Machine-learning estimates, not calculations

Compound, Functional, Remark, Result
ZrS2(0001)/BiF3(100) junction, estimated r2SCAN+rVV10, -, work of separation per unit area 0.28 J/m^2
Zr5Si3(0001)/ZrGe(001) junction, estimated r2SCAN+rVV10, -, work of separation per unit area 3.11 J/m^2
La(111) on Ni2Si(101) (Co2Si structure), estimated r2SCAN+rVV10, "this method has passed no lab check, and failed one on pairs that react", interface separation energy 3.22 J/m^2
Zr5Ge3(10-10)/Mo5Si3(110) junction, estimated r2SCAN+rVV10, -, work of separation per unit area 3.87 J/m^2
NiTe2(0001)/SrMg(111) junction, estimated r2SCAN+rVV10, -, work of separation per unit area 1.72 J/m^2
Tl(0001) on ZnTiO3(10−14) (ilmenite structure), estimated r2SCAN+rVV10, this method failed a lab check: a work of adhesion's change between two substrates, interface separation energy 0.59 J/m^2
PdCu3(110)/YF3(010) junction, estimated r2SCAN+rVV10, this method failed a lab check: work of separation, work of separation per unit area 0.51 J/m^2
WB2(0001)/TiO2(101) (P4_2/mnm) junction, estimated r2SCAN+rVV10, this method failed a lab check: work of separation, work of separation per unit area 2.85 J/m^2